crystal & space group & method & valence-band spin-splitting strength α$_v$ [eV Å] \\
\hline
LuHf$_2$O$_5$I & P2$_1$/c & ML-r2SCAN + spin-orbit coupling & 0.0000 \\
HfSn$_9$Ge$_2$Te$_{10}$S$_4$ & Cc & ML-r2SCAN + spin-orbit coupling & 0.7000 \\
KSc5S8 & C2/m & ML-r2SCAN + spin-orbit coupling & 0.0000 \\
K$_3$SrHg$_2$F$_9$ & P$\bar{3}$m1 & ML-r2SCAN + spin-orbit coupling & 0.0000 \\
Ca$_2$Nb$_4$Fe$_2$O$_{15}$ & I$\bar{4}$3m & ML-r2SCAN + spin-orbit coupling & 0.0044 \\
Na$_3$Ir(NO$_2$)$_6$ & R$\bar{3}$m & ML-r2SCAN + spin-orbit coupling & 0.0000 \\
Fr$_2$RbTlCl$_6$ & Fm$\bar{3}$m & ML-r2SCAN + spin-orbit coupling & 0.0000 \\
Rb2As3 & Fmmm & ML-r2SCAN + spin-orbit coupling & 0.0000 \\
TiCs$_{2}$I$_{2}$Br$_{4}$ & I4/mmm & ML-r2SCAN + spin-orbit coupling & 0.0000 \\
GaScO$_3$ & P6$_3$/mmc & ML-r2SCAN + spin-orbit coupling & 0.0000 \\
Ca5Lu2Si3O14 & P-1 & ML-r2SCAN + spin-orbit coupling & 0.0000 \\
C$_8$H$_2$O$_3$Cl$_2$ & P$\bar{1}$ & ML-r2SCAN + spin-orbit coupling & 0.0000 \\
Na$_3$Ba$_2$TaS$_6$ & R$\bar{3}$c & ML-r2SCAN + spin-orbit coupling & 0.0000 \\
BaAg$_3$PoSe$_3$Cl$_3$ & R3m & ML-r2SCAN + spin-orbit coupling & 0.2571 \\
Ca4GeSi & R-3m & ML-r2SCAN + spin-orbit coupling & 0.0000 \\
Sr$_3$As$_3$N$_7$ & P2/c & ML-r2SCAN + spin-orbit coupling & 0.0000 \\